Surrogate-model predictions

[ML-predicted r2SCAN+rVV10] Cr(110) in contact with LaScO3(010) (remark: this method failed a lab check: a work of adhesion's change between two substrates): work of separation W_sep = 1.7 J/m^2
[ML-predicted r2SCAN+rVV10] Nb(110) in contact with ZrSi(111) (remark: this method has passed no lab check, and failed one on pairs that react): work of separation W_sep = 3.8 J/m^2
[ML-predicted r2SCAN+rVV10] Mo5Si3(100) with a MgCu2(100) overlayer: work of separation W_sep = 3.4 J/m^2
[ML-predicted r2SCAN+rVV10] Fm-3m TaC(100) on Fm-3m PtSn2(111): work of separation W_sep = 1.1 J/m^2
[ML-predicted r2SCAN+rVV10] I4/mmm In(001) on Pnma Sr3SiO(010) (remark: this method failed a lab check: work of separation): work of separation W_sep = 1.3 J/m^2
[ML-predicted r2SCAN+rVV10] In(101) with an YRh2(111) overlayer: work of separation W_sep = 2.9 J/m^2
[ML-predicted r2SCAN+rVV10] KF(100) with an YB12(100) overlayer (remark: this method failed a lab check: work of separation): work of separation W_sep = 0.5 J/m^2
[ML-predicted r2SCAN+rVV10] Fe(111) with a Ta(111) overlayer: work of separation W_sep = 4.9 J/m^2
[ML-predicted r2SCAN+rVV10] I-42d AgGaS2(101) on P21/c LaVO4(011): work of separation W_sep = 0.6 J/m^2
[ML-predicted r2SCAN+rVV10] P63mc GaN(0001)A on P63mc ZnS(10-10): work of separation W_sep = 1.1 J/m^2
[ML-predicted r2SCAN+rVV10] P42/mnm MgF2(100) on Fm-3m BaS(100): work of separation W_sep = 0.6 J/m^2
[ML-predicted r2SCAN+rVV10] Sr(001) in contact with TiAl-terminated Ti3AlN(111) (remark: this method has passed no lab check, and failed one on pairs that react): work of separation W_sep = 1.6 J/m^2
[ML-predicted r2SCAN+rVV10] Im-3m Ta(110) on I-42d ZnSiAs2(100) (remark: this method failed a lab check: work of separation): work of separation W_sep = 2.8 J/m^2
[ML-predicted r2SCAN+rVV10] PtSn(10-10) with a Mg(10-10) overlayer: work of separation W_sep = 2 J/m^2
[ML-predicted r2SCAN+rVV10] GdScO3(001) with a MnPt(001) overlayer (remark: this method failed a lab check: work of separation): work of separation W_sep = 2 J/m^2
[ML-predicted r2SCAN+rVV10] P63/mmc MgMoN2(0001) on P63/mmc BaAgP(0001): work of separation W_sep = 0.6 J/m^2
[ML-predicted r2SCAN+rVV10] RuGa2(001) with a Ca(100) overlayer (remark: this method failed a lab check: work of separation): work of separation W_sep = 2.1 J/m^2
[ML-predicted r2SCAN+rVV10] Pm-3m Ba3SnO(111) on P63/mmc Cd(0001): work of separation W_sep = 1.3 J/m^2
[ML-predicted r2SCAN+rVV10] CuAl2(101) with a VTc(111) overlayer: work of separation W_sep = 4.5 J/m^2
[ML-predicted r2SCAN+rVV10] Ta(110) in contact with V-terminated V3Si(111) (remark: this method has passed no lab check, and failed one on pairs that react): work of separation W_sep = 4.6 J/m^2
[ML-predicted r2SCAN+rVV10] LiZn(111) with a hexagonal NbN(10-11) overlayer: work of separation W_sep = 2.5 J/m^2
[ML-predicted r2SCAN+rVV10] Ta(110) in contact with Bi2O3(−101) (remark: this method failed a lab check: a work of adhesion's change between two substrates): work of separation W_sep = 2.7 J/m^2
[ML-predicted r2SCAN+rVV10] Pt3Si(11-1) with a tetragonal YSi2(001) overlayer: work of separation W_sep = 3.7 J/m^2
[ML-predicted r2SCAN+rVV10] Ta2C(01-11) with a Zr3Al3C5(0001) overlayer: work of separation W_sep = 2.9 J/m^2
[ML-predicted r2SCAN+rVV10] Pnma GeSe(100) on R-3m KErTe2(10-14): work of separation W_sep = 0.4 J/m^2
[ML-predicted r2SCAN+rVV10] β-W(100) with a Ti5Si3(10-10) overlayer: work of separation W_sep = 5.2 J/m^2
[ML-predicted r2SCAN+rVV10] Fm-3m Ag(111) on Pm-3m TmAu(111): work of separation W_sep = 2.2 J/m^2
[ML-predicted r2SCAN+rVV10] Pm-3n Mo3Si(100) on I4/mcm TiSb2(110): work of separation W_sep = 3 J/m^2
[ML-predicted r2SCAN+rVV10] R-3 Y6WO12(11-20) on Pnma BaBr2(001): work of separation W_sep = 0.8 J/m^2
[ML-predicted r2SCAN+rVV10] WP2(010) with a ZrN(100) overlayer: work of separation W_sep = 1.9 J/m^2
[ML-predicted r2SCAN+rVV10] Th(100) with a ZrSi2(010) overlayer: work of separation W_sep = 3.6 J/m^2
[ML-predicted r2SCAN+rVV10] Ba2ZrS4(001) with a Mo(100) overlayer (remark: this method failed a lab check: work of separation): work of separation W_sep = 1.6 J/m^2